Estimated by a model fitted to DFT

[ML-r2SCAN+rVV10] PrMg2(110) (Fd-3m) on RuAl(100) (Pm-3m): work of separation = 4.37 J/m²
[ML-r2SCAN+rVV10] SrHg(110) (Pm-3m) on Sr3Sn2O7(100) (Cmcm) (remark: this method failed a lab check: work of separation): work of separation = 0.7 J/m²
[ML-r2SCAN+rVV10] YGe3(010) (Cmcm) on Hf(10-10) (P63/mmc): work of separation = 3.92 J/m²
[ML-r2SCAN+rVV10] Cu6Sn5(001) (C2/c) on NbPd3(101) (I4/mmm): work of separation = 3.29 J/m²